A fitted model's guesses for materials that may not exist (not simulated directly)

1. V3Cr5Si3Ge [P4/mmm]: ML-r2SCAN meta-GGA G-modulus 121 GPa
2. monoclinic CsBa6BeCrTe9S3 [#4]: ML-r²SCAN+rVV10 G-modulus 14 GPa
3. hexagonal CsGaGeO4 [#173]: ML-r2SCAN meta-GGA G-modulus 29 GPa
4. rhombohedral BaYPt [#148]: ML-r2SCAN meta-GGA G-modulus 8 GPa
5. rhombohedral MgZn3S4 [#148]: ML-r2SCAN meta-GGA G-modulus 28 GPa
6. cubic Ca6WO8 [#225]: ML-r²SCAN+U+rVV10 G-modulus 69 GPa
7. orthorhombic Sc3In3Se4S2 [#63]: ML-r2SCAN meta-GGA G-modulus 28 GPa
8. monoclinic Mg3GaP3 [#12]: ML-r2SCAN meta-GGA G-modulus 28 GPa
9. tetragonal Th5AsTe4 [#87]: ML-r2SCAN meta-GGA G-modulus 26 GPa
10. orthorhombic Ta2VRh5 [#55]: ML-r2SCAN meta-GGA G-modulus 106 GPa
11. triclinic YBi3Mg10O16 [#1]: ML-r2SCAN meta-GGA G-modulus 59 GPa
12. V2SiC [P63/mmc]: ML-DFT (PBEsol) G-modulus 132 GPa
13. tetragonal sodium tetrafluorobromate(III) (NaBrF4) [#140]: ML-r2SCAN meta-GGA G-modulus 17 GPa
14. orthorhombic YCo2Si [#62]: ML-r2SCAN meta-GGA G-modulus 59 GPa
15. orthorhombic KSi2N3 [#36]: ML-r²SCAN+rVV10 G-modulus 120 GPa
16. orthorhombic BeZn2GeAsPSe2 [#25]: ML-r2SCAN meta-GGA G-modulus 44 GPa